Read every value below as a machine-learned estimate of what the stated method would give, not as a calculation or measurement. Some random noise has been added.

In the case of Pt in an interstitial position paired with B-site Ru in h-boron nitride (P6$_3$/mmc), the binding energy (positive if they attract) (between neutral defects) from ML-predicted HSE06 is 2.38 eV.
The ML-predicted HSE06 value of the E_b (neutral defects, positive if bound) for the calcium–antimony complex (CaAl–SbAl) in aluminum arsenide is about 1.7 eV.
System: a C–Se defect pair (C_B–Se_As) in cubic boron monoarsenide; functional: ML-predicted HSE06; binding energy (positive if they attract) (between neutral defects): 0.6 eV.
Entry for a vacancy of Ga next to Ba on Ga's site in wurtzite GaN (P63mc): ML-predicted HSE06 association energy for neutral defects (positive = bound) = about 2.0 eV.
The E$_{b}$ (positive if bound) for neutral pair from neutral constituents that ML-predicted HSE06 assigns to Hf on C's site next to Zr on C's site in C (Fd-3m) is 0.4 eV.
Going by ML-predicted HSE06, the pairing energy (neutral pair from neutral constituents, > 0 is attractive) for the Sc-Nb pair (Sc_Cd–Nb_i) in cubic cadmium(II) telluride should be 1.6 eV.
This section concerns interstitial Fe next to interstitial Sc in ceria (CeO2) (Fm-3m), whose binding energy (positive if they attract) (between neutral defects) in ML-predicted HSE06 is 0.9 eV.
Property: E_bind (positive means attraction) for neutral defects; system: Si on W's site next to interstitial Pd in 2H-WS2 (P63/mmc); ML-predicted HSE06 value: 1.2 eV.
For a complex of a Pt interstitial and O-site C in alpha-quartz silicon dioxide, ML-predicted HSE06 gives the pair binding energy (neutral defects, isolated defects minus complex) as 5.86 eV.
When a defect pair of a chlorine interstitial defect and tungsten at the gallium position (Cl_i–W_Ga) in monoclinic Ga2O3 is treated with ML-predicted HSE06, the binding energy of the complex for neutral defects (energy cost of separating the pair) is 1.9 eV.
